Estimates, from a fitted model

ML-estimated band gap [eV]:
BaDyCl5 | 6.6
Fe0.08Bi1.92Se3 | 0.44
Si0.9Ho0.1O2 | 7.9
AgBS2 | 3.4
La3AlS6 | 2.8
Li2Bi8Te13 | 0.20
BaGa2Si3Se8S2 | 2.8
Yb1.92Ho0.08Se3 | 1.4